Surrogate-model predictions

compound; symmetry; case; theory; remark; result
quartz-type GeO2; -; Li on Ge's site next to interstitial Cu; surrogate HSE06; -; binding energy for E_F pinned at mid-gap 3.09 eV
4H-SiC; -; nearest-neighbor pair of a Zn_Si substitution and Te replacing a C atom; estimated HSE06; -; binding energy (attraction positive) for Te_C(+2) + Zn_Si(-1) → Te_C–Zn_Si(+1) 1.96 eV
Y3Al5O12; Ia-3d; interstitial Pd in charge state 0, garnet; ML-predicted r2SCAN; -; kinetic barrier to long-range diffusion 0.55 eV
α-Al2O3; -; Fe on Al's site next to Fe on Al's site; ML-HSE06; shallow levels aren't counted; E(+2/+1) − E_VBM 0.64 eV
SiGe, ordered as zinc blende (the real alloy is random); -; carbon interstitial paired with an iron interstitial; ML-HSE06; -; binding energy (positive if they attract) (between neutral defects) 1.03 eV
orthorhombic YF3; -; interstitial Ga atoms [+3]; ML-HSE06; -; rate-limiting migration barrier 1.63 eV
ZnSe; F-43m; Au interstitial carrying total charge +1, zinc-blende; ML-HSE06; -; long-range migration barrier 0.46 eV
zircon, ZrSiO4; -; nitrogen replacing an oxygen atom paired with strontium at a zirconium site; surrogate HSE06; -; binding energy for N_O(+2) + Sr_Zr(0) → N_O–Sr_Zr(+2) 3.29 eV
monoclinic ZrO2; P21/c; complex of O at an interstitial site and the Cr_i defect at nearest-neighbour separation; estimated HSE06; -; fixed-charge binding energy for Cr_i(0) + O_i(-2) → Cr_i–O_i(-2) 0.3 eV
wurtzite ZnO; P63mc; substitutional Ag on the Zn site with the Cr_i defect as its nearest neighbour; surrogate HSE06; -; binding energy for Ag_Zn(-1) + Cr_i(+1) → Ag_Zn–Cr_i(0) 1.11 eV
rutile SnO2; -; nearest-neighbor pair of Sr at a Sn site and Cl substituting for O; surrogate HSE06; shallow levels aren't counted; +2/+1 charge-state transition energy above the VBM 0.38 eV
fluorite CaF2; -; interstitially diffusing As carrying total charge +5; ML-predicted HSE06; -; diffusion barrier 2.59 eV
InGaZnO4; P2/m; complex of Be on the Zn site and N on the O site, an ordered alloy; surrogate HSE06; -; binding energy of the pair in charge state +4 0.73 eV
c-Si; -; N_i interstitial beside an extra, interstitial lithium atom; ML-predicted HSE06; -; stabilization energy of the pair in Li_i(+1) + N_i(0) → Li_i–N_i(+1) 0.68 eV
Si2N2O; Cmc21; migration of interstitial Sn, orthorhombic, charge 0; estimated r2SCAN; -; activation energy for migration 0.88 eV
InP; F-43m; mobile interstitial Cu carrying total charge +2, zinc-blende; ML-estimated r2SCAN; -; migration barrier 0.57 eV
β-Ga2O3; -; As_O-Ti_Ga complex; ML-predicted HSE06; -; binding energy (positive if they attract) (As_O(0) + Ti_Ga(+1) → As_O–Ti_Ga(+1)) 0.02 eV
molybdenite (MoS2); P63/mmc; C_S-Ga_Mo pair; ML-predicted HSE06; shallow levels aren't counted; energy of the -1/-2 transition above the valence band top 0.67 eV
alpha-quartz SiO2; P3221; Al on Si's site next to interstitial O; ML-HSE06; -; binding energy (attraction positive) for Al_Si(-1) + O_i(0) → Al_Si–O_i(-1) 0.21 eV
cubic ZnS; -; O on S's site next to P on S's site; ML-HSE06; -; binding energy, neutral complex from neutral partners 0.22 eV
HfO2; Pca21; Zr-on-Hf substitution and one Nb atom in place of a host Hf atom on neighbouring sites; surrogate HSE06; shallow levels aren't counted; energy of the -4/-5 transition below the conduction band bottom 0.12 eV
rhombohedral LaAlO3; -; substitutional Na on the Al site and Ca on the La sublattice on neighbouring sites; surrogate HSE06; shallow levels aren't counted; energy of the -1/-2 transition above the valence band top 1.26 eV
In2O3; Ia-3; In-site Lu with an adjacent In vacancy in charge state -3, bixbyite; ML-estimated r2SCAN; -; migration energy 2.51 eV
wurtzite GaN; -; Mg_Ga-V_Ga complex; ML-estimated HSE06; -; complex binding energy, Mg_Ga(-1) + v_Ga(-3) → Mg_Ga–v_Ga(-4) -1.33 eV
tetragonal SrTiO3; -; Fe at a site normally held by Ti paired with Ca occupying one Sr site at nearest-neighbour distance; estimated HSE06; -; binding energy (attraction positive) for Ca_Sr(0) + Fe_Ti(+1) + 2 h⁺ → Ca_Sr–Fe_Ti(+3) 0.12 eV
zinc-blende GaAs; -; nearest-neighbor pair of Cu in place of one Ga atom and substitutional Cl on the As sublattice; estimated HSE06; -; neutral binding energy 3.15 eV
CuAu-I ordered InGaAs2; P-4m2; I on As's site next to W on Ga's site, an ordered alloy; surrogate HSE06; shallow levels aren't counted; (+3/+2) level measured from the valence band maximum 0.34 eV
Ge-I; -; C at a substitutional site paired with vanadium at a substitutional site; ML-predicted HSE06 hybrid DFT; shallow levels aren't counted; (+1/−1) defect level above the top of the valence band 0.21 eV
bulk hexagonal BN; -; C-on-B substitution and Si substituting for B on neighbouring sites; surrogate HSE06; -; neutral complex dissociation energy 0.94 eV
bixbyite Sc2O3; -; nearest-neighbour configuration of Se at a site normally held by O and Fe substituting for Sc; surrogate HSE06; shallow levels aren't counted; energy of the 0/-1 transition above the valence band top 3.24 eV
cubic Y2O3; -; Se substituting for O in the first coordination shell of substitutional Mg on the Y site; estimated HSE06; shallow levels aren't counted; transition level below conduction band (+4/+3) 5.61 eV
β-Si3N4; -; Al on the Si sublattice next to Nb substituting for Si; estimated HSE06; -; binding energy (positive if they attract) (Al_Si(-1) + Nb_Si(0) → Al_Si–Nb_Si(-1)) 0.08 eV